Compound	Symmetry	System	Method	Remark	Result
Ni3Ge on GaAs(001)	-	-	ML-r2SCAN with HSE06 band edges	this method failed a lab check	electron Schottky barrier 0.7 eV
strontium zirconate/NaTa0.5Sb0.5O3 heterojunction, (001) orientation, at the in-plane lattice constant of Sr0.5Pb0.5HfO3	-	-	an ML model of a dielectric-dependent hybrid + spin-orbit coupling	this method failed a lab check	band offset CBM(NaTa0.5Sb0.5O3) − CBM(SrZrO3) -1.4 eV
ordered Mg0.75Zn0.25O	Pmmm	chlorine substituting for oxygen	ML-r2SCAN with HSE06 band edges	further charges may be stable	(0/+1) CTL above the VBM 4.9 eV
In0.375Al0.0625Ga0.5625As0.25P0.75/aluminum arsenide heterojunction, (001) orientation, at the in-plane lattice constant of AlP0.6875Sb0.3125	-	-	ML-HSE06 + spin-orbit coupling	this method failed a lab check	band offset VBM(In0.375Al0.0625Ga0.5625As0.25P0.75) − VBM(AlAs) 0.2 eV
Al3Mo/a-SiO2	-	-	ML-DFT-r2SCAN	a learned potential made the glass; this method failed a lab check	EWF 4.0 eV
Al2O2Te	C2/c	-	ML-DFT-r2SCAN	-	G 33 GPa
melt-quenched amorphous BTiOx (B:Ti = 92:8)	-	-	ML-DFT-r2SCAN	a learned potential made the glass	static relative permittivity 4.1
Ca2SiS4	Ama2	-	ML-DFT-HSE06	-	ε_inf 4.5